A fitted model's guesses for possibly hypothetical materials

Within ML-r2SCAN, HgCa3O4 [Pmn2_1] is found to have an average linear thermal expansion coefficient at 300 K of 6.5 10⁻⁶/K.

SiZrOxNy glass (Si:Zr = 65:35, O:N = 30:70) was studied in ML-r2SCAN+rVV10 (remark: a learned potential made the glass), where its density (d) equals 3.96 g/cm³.

Within ML-r2SCAN with HSE06 band edges, O on Ga's site in Ga2O3 [R-3c] (in the growth that favours it most) (remark: further charges may be stable) is found to have a defect formation energy E^f for a mid-gap Fermi level of 6.51 eV.

Within ML-r2SCAN with HSE06 band edges, HfCo on c-BN(001) (remark: this method failed a lab check) is found to have a φ_Bn of 3.24 eV.

A dilute Nb impurity in Rh [Fm-3m] was studied in ML-r2SCAN, where its enthalpy of solution from the pure element equals -2.01 eV.

Within ML-r2SCAN, SiAlOxNy glass (Si:Al = 70:30, O:N = 80:20) (remark: a learned potential made the glass) is found to have a predicted energy gap including band tails of 3.93 eV.

AcTe2 [P2_1/c] was studied in ML-r2SCAN, where its rigidity modulus equals 24.5 GPa.

Sn8Ge4Se27 [Pca2_1] was studied in ML-r2SCAN, where its total (electronic + ionic) dielectric constant equals 10.7.

Within ML-r2SCAN+rVV10 with HSE06 band edges, the vanadium diselenide/1L antimony telluride contact (remark: this method failed a lab check) is found to have a φ_Bn of 0.42 eV.

Within ML-r2SCAN, NbPt5S [I4/mmm] is found to have an ω_p of 3.56 eV.

An O self-interstitial (O_i) in C12H12O4 [C2/m] (Δμ at the growth limit of lowest defect ΔH_f) was studied in ML-r2SCAN with HSE06 band edges (remark: further charges may be stable), where its defect formation energy E^f for a mid-gap Fermi level equals 1.79 eV.

Within ML-HSE06 with spin–orbit coupling, the In0.5625Ga0.4375As0.8125P0.1875/GaAs1−xSbx (x = 0.75) heterojunction, strained to InP (110) (remark: this method failed a lab check) is found to have a valence band offset ΔE_v (positive if lower in GaAs0.25Sb0.75) of -0.71 eV.